{"compound": "monoclinic FrIn2TeIr2O11", "space_group": "C2", "method": "ML-r2SCAN+U", "shear modulus of elasticity [GPa]": 34}
{"compound": "trigonal LaGaTeO6", "space_group": "P-31c", "method": "ML-r2SCAN+rVV10", "enthalpy of formation [eV per atom]": -2.3}
{"compound": "hexagonal K2PuF6", "space_group": "P63mc", "method": "ML-r²SCAN", "hole effective mass [m_e]": 38}
{"compound": "non-crystalline In0.55La0.32Te0.13", "method": "ML-r2SCAN+rVV10", "remark": "a learned potential made the glass", "Young's modulus of elasticity [GPa]": 47}
{"compound": "ZnO(000-1) covered by Ni3Sb", "method": "ML-r2SCAN with HSE06 band edges", "remark": "this method failed a lab check", "Ec − EF at the interface [eV]": 0.2}
{"compound": "Zr(0001) coating on LiGaO2(010)", "method": "ML-r2SCAN+rVV10", "remark": "this method failed a lab check", "reversible work per unit area to separate the interface into two free surfaces [J m-2]": 2.9}
{"compound": "monoclinic CaTh2CuAs3Te", "space_group": "C2", "method": "ML-HSE06", "predicted band-gap energy [eV]": 0.9}
{"compound": "orthorhombic TiNBr", "space_group": "Pmmn", "method": "ML-PBEsol", "enthalpy of formation [eV per atom]": -1.4}
{"compound": "rhombohedral NaCa3Ir2N4", "space_group": "R3m", "system": "Vac_{N}^{×} defect, under nitrogen-rich conditions", "method": "ML-r²SCAN", "formation energy [eV]": 1.2}
{"compound": "β-In0.5Al1.5O3/β-Ga2O3 heterojunction, (001) orientation, at the in-plane lattice constant of β-Al0.25Ga1.75O3", "method": "an ML model of a dielectric-dependent hybrid with spin–orbit coupling", "remark": "this method failed a lab check", "valence band offset of β-Al1.5In0.5O3 with respect to β-Ga2O3 [eV]": -0.2}
{"compound": "ScPd", "space_group": "Pm-3m", "method": "ML-r2SCAN, quasi-harmonic to first order", "r2SCAN-calculated average linear thermal expansivity at T = 300 K [×10⁻⁶ K⁻¹]": 13}
{"compound": "orthorhombic MnZnGa6Co6", "space_group": "Pca21", "method": "ML-r²SCAN", "electrical resistivity at 300 K [μΩ-cm]": 26}